1. SrWON2 (P1), C_{N}: ML-DD-RSH-CAM (remark: further charges may be stable) E(0/-) - E_VBM 0.79 eV
2. Zn8TeSe7 (F-43m), Li_{Zn}: ML-r²SCAN with HSE06 band edges (remark: further charges may be stable) E(0/-) - E_VBM 0.12 eV
3. Ba16Sr18Hf3Bi8O30 (C2/m), O_{i}: ML-r²SCAN with HSE06 band edges (remark: further charges may be stable) E(0/-) - E_VBM 0.44 eV
4. K2UO4 (I4/mmm), Nb on U's site: ML-HSE (remark: further charges may be stable) E(0/-) - E_VBM 1.57 eV